Machine-learning estimates, not calculations

According to surrogate HSE06, N substituting for P paired with Te substituting for P in ZB InP has a fixed-charge binding energy (q = +1) of 0.11 eV.

At the surrogate HSE06 level, N at a site normally held by O directly beside the Cr_i defect in polar orthorhombic HfO2 (Pca21) shows an association energy for N_O(-1) + Cr_i(-2) → N_O–Cr_i(-3) of -0.04 eV.

According to surrogate HSE06, the nearest-neighbour pair of the C_i defect and substitutional Zn on the Ga site in zinc-blende GaP (remark: shallow levels aren't counted) has a ε(-1/-2) − E_V of 1.99 eV.

At the ML-estimated HSE06 level, a complex of barium on the silicon site and phosphorus at a silicon site in SiGe, ordered as zinc blende (the real alloy is random) shows a binding energy for E_F pinned at mid-gap of 0.51 eV.